Ba3RaY2Sb2O12 (No. 146) was studied in ML-HSE06, where its ε_inf equals 3.82.

CaCrO4 (calcium chromate) (No. 2) was studied in ML-r²SCAN, where its optical dielectric constant calculated with r2SCAN equals 3.50.

Within an ML model of the study of a defect (r²SCAN, against HSE06's band edges), the point defect W(Te) in B3 beryllium telluride (remark: further charges may be stable) is found to have a formation energy of the defect with the Fermi level at mid-gap, under growth conditions that favour it of 4.53 eV.

the I4/mcm strontium disulfide (001)/F-43m gallium arsenide (110) heterointerface was studied in ML-r²SCAN+rVV10 with HSE06 band edges, where its VBM of SrS2 relative to GaAs equals -0.27 eV.

an AgCoS2(101) slab (No. 122) (from the bulk band edges) was studied in ML-r²SCAN, where its ionisation energy equals 6.02 eV.

Within ML-r²SCAN, the point defect V(O)⁰ in Ca2TiMoO6 (No. 14) (O-rich conditions) is found to have a formation energy of 5.48 eV.

Within ML-r²SCAN+rVV10 with HSE06 band edges, chromium(110) in contact with Pb-terminated lead titanate (100) is found to have an electron injection barrier of 0.63 eV.

Within ML-r²SCAN+rVV10, a ScTi3Te4(10-10) slab (No. 164) is found to have a surface energy σ of 0.81 J/m2.

Within ML-r²SCAN+rVV10 with HSE06 band edges, the P4_2/nmc zirconia(101)/P4_2/mnm germanium dioxide (100) heterointerface, fit 2 is found to have a VBM of ZrO2 relative to GeO2 of 0.17 eV.

a CaRh4B4(210) slab (No. 86) was studied in an ML model of the study of adsorption in HSE06+D4 (starting from r²SCAN's structures), where its energy of adsorption of hydrogen from D4-corrected HSE06 equals -0.74 eV.

Within ML-r²SCAN with HSE06's shift, non-crystalline Ta0.36Si0.31Ti0.29La0.04O2.16 (remark: a learned potential made the glass; this method failed a lab check) is found to have an estimated optical band gap (Tauc) of 4.48 eV.

Within ML-r²SCAN+rVV10 with HSE06 band edges, the PdBi2/1L bismuth selenide junction (remark: this method failed a lab check) is found to have an electron injection barrier of -0.83 eV.